ML estimates (not calculations).

* In4Sb3P (#121): ML-r2SCAN+rVV10 effective mass of holes 0.4 m_e